Gd2SiCl2 (P-3m1) | ML-TASK | predicted band gap: 0.63 eV
V4FMo (#65) | ML-r²SCAN | predicted band gap: 0.00 eV
SbGdO2 (#166) | ML-r²SCAN | predicted band gap: 0.00 eV
Ba3Sb2O8 (#166) | ML-r²SCAN | predicted band gap: 3.79 eV